These calculated values have been blurred a little, so none is exact

With approximate HSE06, we obtain for the F_i defect immediately neighbouring Be occupying one Si site in 4H-SiC [P63mc] (remark: Be_Si–F_i can rearrange into a lower defect) an equilibrium binding energy at the conduction band's bottom of -0.92 eV.
With approximate HSE06, we obtain for the nearest-neighbour configuration of O at an interstitial site and Ti on the Ga sublattice in beta-Ga2O3 [C2/m] an energy gain upon Ti_Ga(+1) + O_i(+1) → Ti_Ga–O_i(+2) of -0.4 eV.
With approximate HSE06, we obtain for the nearest-neighbour configuration of the N_O substitutional defect and one Mg atom in place of a host Hf atom in monoclinic HfO2 a binding energy (Fermi level at the conduction band's bottom) of -0.79 eV.